Machine-learning estimates, not calculations

According to ML-predicted HSE06, Cu on Hf's site next to interstitial Cu in monoclinic HfO2 (P21/c) has a binding energy (positive if they attract) (Cu_Hf(-2) + Cu_i(+2) → Cu_Hf–Cu_i(0)) of 2.28 eV. According to ML-predicted HSE06, the (Co<sub>i</sub>–Ti<sub>Zr</sub>) defect complex in monoclinic zirconium(IV) oxide has a binding energy (positive if they attract) (between neutral defects) of 0.9 eV. At the surrogate HSE06 level, the (Cr<sub>i</sub>–W<sub>Al</sub>) defect complex in theta-aluminum(III) oxide (C2/m, monoclinic) shows a binding energy (positive if they attract) (Fermi level at the valence band's top) of -3.04 eV. At the estimated HSE06 level, the (Mo<sub>Ga</sub>–As<sub>O</sub>) defect complex in monoclinic gallium sesquioxide shows a binding energy (positive if they attract) (As_O(+1) + Mo_Ga(+2) → As_O–Mo_Ga(+3)) of -0.13 eV.